Machine-learning estimates, not calculations

surrogate r2SCAN+rVV10 gives cubic ErSb(100) on top of CuAu-I-type MnPt(001) an ideal work of separation (W_sep) of 2.42 J/m2.
surrogate r2SCAN+rVV10 predicts that defect chalcopyrite ZnAl2Te4(100) on top of tetragonal Cu2WS4(001) has an ideal work of separation (W_sep) of 0.15 J/m2.
surrogate r2SCAN+rVV10 gives face-centered cubic Ag(111) on top of cubic BaTe(100) (remark: this method failed a lab check: work of separation) an ideal work of separation (W_sep) of 0.74 J/m2.
surrogate r2SCAN+rVV10 predicts that P63/mmc Ti(10-11) on P63/mmc Pt2B(10-10) has an ideal work of separation (W_sep) of 5.31 J/m2.